compound, symmetry, case, functional, result
Ga2SiTe, #122, -, ML-r2SCAN, "isotropic average of the lattice thermal conductivity tensor at 300 K without isotopic disorder (phonon Boltzmann equation, r2SCAN meta-GGA) 12.6 W m⁻¹ K⁻¹"
CsNa2Mg6(AlO3)5, #5, at T = 300 K, ML-r2SCAN, lattice contribution to thermal conductivity in the isotopically pure limit 4.6 W m⁻¹ K⁻¹